# Values estimated by a neural network for possibly hypothetical materials (not simulated directly)

When amorphous Ga68Mg17Y15 oxynitride with 20% N is calculated with an ML model of a learned potential, the density is 4.32 g/cm³.
When Pd3Cd on amorphous ZrO2 is calculated with ML-r2SCAN (remark: a learned potential made the glass; this method failed a lab check), the effective work function is 4.62 eV.
We ran ML-HSE06 on monoclinic Ag2CdSiTe2S2 (space group C2) and found that its electronic permittivity is 6.87.
When the point defect V_Ge in orthorhombic Ca2GeO4 (space group Fddd) is calculated with ML-HSE06 (remark: further charges may be stable), the transition level above valence band (+1/0) is 2.22 eV.
When orthorhombic ZnAlPS (space group Pmn21) (temperature: 300) is calculated with ML-r2SCAN, the mean lattice thermal conductivity with one isotope of each element at 300 K by the Boltzmann equation in r2SCAN is 20.1 W/(m K).
When the point defect Al_Zn in tetragonal Zn2TiO4 (space group I-42d) is calculated with ML-DD-RSH-CAM (remark: further charges may be stable), the transition level above valence band (+1/0) is 5.48 eV.
When Pd in the Rh matrix (T = 900 K) is calculated with ML-r2SCAN, the free energy of segregation to grain boundaries is -0.24 eV.
When the point defect Cl_O in orthorhombic Bi2SnO5 (space group Cmcm) is calculated with ML-r2SCAN with HSE06 band edges (remark: further charges may be stable), the transition level above valence band (+1/0) is 2.60 eV.
When SrMnTeO6 (space group P312) (at 300 K) is calculated with ML-r2SCAN+U, the isotopically pure lattice thermal conductivity is 10.3 W/(m K).
When orthorhombic BaMgGeS4 (space group Fdd2) is calculated with ML-r2SCAN+rVV10, the energy of formation is -1.44 eV per atom.
When the point defect Te_As in tetragonal BaGe2As2 (space group P42mc) is calculated with ML-DD-RSH-CAM (remark: further charges may be stable), the transition level above valence band (+1/0) is 0.68 eV.
We ran ML-HSE06 + SOC on In0.625Al0.0625Ga0.3125As/Al0.625Ga0.375As on GaAs(001) (remark: this method failed a lab check) and found that its hole barrier from the first layer into the second is 0.53 eV.
When hexagonal Ti3Se4 (space group P63/m) is calculated with ML-r2SCAN+rVV10, the energy of formation is -1.38 eV per atom.
When a largely disordered BeCo gate on a-HfSiO4 is calculated with ML-r2SCAN (remark: a learned potential made the glass; this method failed a lab check), the effective work function is 4.31 eV.
When monoclinic NiV2O6 (space group C2/m) (T = 300 K) is calculated with ML-r2SCAN, the isotopically pure lattice thermal conductivity is 5.0 W/(m K).
When orthorhombic ScTi2VB8 (space group Fmmm) is calculated with ML-r2SCAN, the resistivity at 300 K is 10.3 μΩ cm.
We ran ML-r2SCAN+rVV10 on amorphous Te85Ti15 oxide (remark: a learned potential made the glass) and found that its Young's modulus is 49.5 GPa.
When RbTl4Br5 (space group Immm) is calculated with ML-r2SCAN+rVV10, the mean electron mass is 0.47 electron masses.
When bilayer MoCoTeO6 is calculated with ML-r2SCAN+rVV10 (remark: this method failed a lab check), the work of separation is 0.543 J/m².
When RbLiBrCl (space group Cmcm) is calculated with ML-r2SCAN+rVV10, the energy of formation is -2.04 eV per atom.
When the (01-12) facet of trigonal BiGeTe2 (space group P-3m1) is calculated with ML-r2SCAN+rVV10, the surface energy is 0.36 J/m².
We ran ML-LDA on the (20-1) facet of monoclinic In2B (space group C2) and found that its surface energy is 0.58 J/m².
When tetragonal La2Rh5Cu2Sn (space group P4/mbm) is calculated with ML-r2SCAN, the plasma frequency is 2.99 eV.
We ran ML-r2SCAN on the (0001) facet of rhombohedral Ca2NiB6O12 (space group R-3) (from the bulk band edges) and found that its ionization potential is 5.54 eV.